Surrogate-model predictions for possibly hypothetical materials (not first-principles results).

## amorphous As70Al24Sr6 oxynitride with 9% N
ML-r²SCAN results
remark: a learned potential made the glass
estimated E_g including tail states: 3.07 eV

## melt-quenched amorphous Ge18Se54S28
ML-HSE06 results
remark: a learned potential made the glass
estimated electronic gap not counting tail states: 2.60 eV

## amorphous Ge21Ga10S59Te10
ML-r2SCAN+D3 results
remark: a learned potential made the glass
estimated electronic gap not counting tail states: 1.79 eV

## melt-quenched amorphous Ge36As8Se56
ML-r2SCAN+D3 results
remark: a learned potential made the glass
estimated electronic gap not counting tail states: 1.56 eV

## amorphous As24Sb23Se32Te21
ML-r2SCAN+D3 results
remark: a learned potential made the glass
estimated electronic gap not counting tail states: 1.26 eV

## melt-quenched amorphous Pt7As5Te88
ML-r2SCAN+D3 results
remark: a learned potential made the glass
estimated electronic gap not counting tail states: 0.90 eV

## melt-quenched amorphous Ta0.73Ti0.19Mg0.08O1.215N0.713
ML-HSE06 results
remark: a learned potential made the glass
estimated E_g including tail states: 3.10 eV

## melt-quenched amorphous (Ga2O3)0.575(SrO)0.425
ML-r²SCAN results
remark: a learned potential made the glass
estimated E_g including tail states: 3.33 eV